Estimates, from a fitted model

Columns: ML-estimated band gap [eV]; ML-estimated Debye temperature [K]; ML-estimated formation enthalpy [eV/atom]; ML-estimated volume per atom [Å³]; ML-estimated fusion temperature [K]
SrBiIS2: 1.5 180 -1.23 29.6 1140
Si0.0104Ga0.0156Ge0.966Sn0.008: 0.68 350 0.00 22.9 901
Hf0.46Ti0.54Se2: 0.28 210 -1.32 22.9 1456
Hg3P2: 0.66 140 0.01 23.5 666
ZrMn0.81Cu0.19O3: 2.4 500 -2.98 11.72 1855
ordered Ba0.5Ca0.5AgP: 1.1 280 -0.81 23.1 1395
Rb2ZrSnS4: 1.9 220 -1.41 28.0 1249
ZnGa2Te3S: 2.0 230 -0.60 27.6 1202
SrY2NiO5: 2.5 420 -3.10 13.00 2280
HoAs4HO12: 4.8 380 -1.83 12.67 1111
PbYbCuSe3: 1.1 170 -1.05 23.9 1263
Li2TaPO6: 4.9 510 -2.80 10.73 1512
Ce8P7Se22: 1.7 210 -1.28 25.7 1374
AgBSe4O12Cl4: 2.6 200 -0.81 17.53 460
H2Se0.92Te0.08: 3.4 170 -0.08 16.71 352
EuV0.5P0.5O4: 3.2 420 -3.12 12.61 1699
AlS (aluminum monosulfide): 2.6 320 -1.22 20.9 1374
V2FeAg2.4Li0.6O8: 1.8 350 -1.74 12.49 1131
RbTi0.03Pr0.97S2: 3.1 250 -2.06 29.4 1745
Pb3Br0.8Cl1.2O2: 3.0 150 -1.27 23.8 913
LiMgPS4: 3.5 350 -1.05 20.5 1031
PbHf0.97Ge0.03S3: 1.5 200 -1.27 23.5 1411
Mg3SeTe2: 3.4 210 -1.21 30.3 1490
KTa2I3O13: 3.8 250 -1.53 16.05 1074
As2Ge0.5Sn0.5Zn: 0.9 300 -0.23 23.8 1083
Yb0.99Sm0.01O2: 3.4 390 -3.18 12.14 2249
Ba2YDyTe5: 1.3 180 -1.79 35.9 1702
GdCd4Sc3O10 [Cm, No. 8]: 3.8 400 -2.74 13.18 1872
Rb2SeBr4I2 [Fm-3m, No. 225]: 1.7 130 -0.93 35.8 729
BaLi2SiSe4: 3.2 230 -1.43 24.9 1306
Mn0.1Ag0.9I: 2.6 110 -0.38 32.4 741
Al0.32Ga0.68P: 2.4 460 -0.61 20.4 1753